{"compound": "Ca10VMo14O32", "space_group": "C2/c", "method": "ML-r2SCAN+U", "electron effective mass [m₀]": 6}
{"compound": "rhombohedral CsFrIn2Cl8", "space_group": "R-3", "method": "ML-r2SCAN+rVV10", "electron effective mass [m₀]": 0.6}
{"compound": "monoclinic Tl4GaSi3Te9", "space_group": "C2/c", "method": "ML-r2SCAN+rVV10", "electron effective mass [m₀]": 0.6}
{"compound": "YHf2ZrN5", "space_group": "Cmcm", "method": "ML-r²SCAN", "electron effective mass [m₀]": 0.4}
{"compound": "Ce6Hf3Al2GaN15", "space_group": "P321", "method": "ML-r2SCAN, without spin-orbit coupling, over all directions", "electron effective mass [m₀]": 16}
{"compound": "rhombohedral Rb2Sm2MoO7", "space_group": "R-3c", "method": "ML-r²SCAN", "electron effective mass [m₀]": 3}
{"compound": "orthorhombic CsPt2IO5", "space_group": "Immm", "method": "ML-r²SCAN", "electron effective mass [m₀]": 1.2}
{"compound": "monoclinic K3Mg2Cl7", "space_group": "C2/m", "method": "ML-r²SCAN", "electron effective mass [m₀]": 0.4}
{"compound": "cubic Pm2Ti2O7", "space_group": "Fd-3m", "method": "ML-r²SCAN", "electron effective mass [m₀]": 1.3}
{"compound": "tetragonal RbMgBi", "space_group": "P4/nmm", "method": "ML-r2SCAN+rVV10", "electron effective mass [m₀]": 0.10}
{"compound": "VCu6Bi3O16", "space_group": "Cm", "method": "ML-HSE06 with spin-orbit coupling where it matters, over all directions", "electron effective mass [m₀]": 1.9}
{"compound": "orthorhombic Y2TiS5", "space_group": "Pnma", "method": "ML-r²SCAN", "electron effective mass [m₀]": 1.6}